Approximate values from a learned model for materials that may not exist (not simulated directly)

ML-r2SCAN+rVV10 predicts that Y$_{5}$As$_{4}$S (I4/mmm, #139) has a Young's modulus of 149 GPa.
ML-DFT-r2SCAN predicts that Rb$_{2}$MgZn$_{3}$F$_{12}$ (R$\bar{3}$m, #166) has a states at Fermi level of 0.235 per eV per atom.
ML-DFT-r2SCAN predicts that LaY2ZrS4 (Pm) has a reflectance (450 nm) of 25.6 %.
ML-DFT-r2SCAN predicts that LaTi2HfC4 (P4/mmm) has an interband ε2 (5 eV) of 8.8.
ML-DFT-r2SCAN predicts that HfW2Au (P4/mmm) has a formation energy with spin-orbit coupling of -0.06 eV/atom.
ML-DFT-r2SCAN predicts that Fe4Ir3Al (Pmmm) has an interband ε2 (1.25 eV) of 28.3.
ML-DFT-HSE06 predicts that Rb$_{3}$PtIn$_{3}$O$_{8}$ (R$\bar{3}$m, #166) has an estimated band gap with spin-orbit coupling of 3.45 eV.
ML-r2SCAN+rVV10 predicts that Au$_{3}$AsTe$_{4}$ (Pmn2$_{1}$, #31) has a lowest plasma frequency of 1.54 eV.